Machine-learning estimates, not calculations

Crystal	Symmetry	Case	Theory	Remark	Result
α-aluminium oxide	R$\bar{3}$c, rhombohedral	Br substitutional on O adjacent to a Mg substitutional on Al (Br$_\text{O}$–Mg$_\text{Al}$)	surrogate DFT-HSE06	shallow levels aren't counted	transition level above valence band (+2/+1) 0.45 eV
β-Si3N4	P63/m	Te on N's site next to a vacancy of N	ML-estimated DFT-HSE06	shallow levels aren't counted	transition level above valence band (-1/-2) 4.58 eV